Surrogate-model predictions

{"compound": "P6₃/mmc InSe(0001) covered by Pm3̄m AuZn(110)", "method": "surrogate r2SCAN+rVV10", "remark": "this method failed a lab check: work of separation", "work of separation [J/m²]": 0.41}
{"compound": "B-terminated TiB₂(0001) with an Ir(001) overlayer", "method": "surrogate r2SCAN+rVV10", "remark": "this method has passed no lab check, and failed one on pairs that react", "work of separation [J/m²]": 5.46}
{"compound": "R3̄m CaGa₂As₂(112̄0) covered by R3m MoS₂(0001)", "method": "surrogate r2SCAN+rVV10", "work of separation [J/m²]": 0.35}
{"compound": "P6₃/mmc Pt₂B(101̄0) covered by Im3̄m Cr(110)", "method": "surrogate r2SCAN+rVV10", "work of separation [J/m²]": 4.74}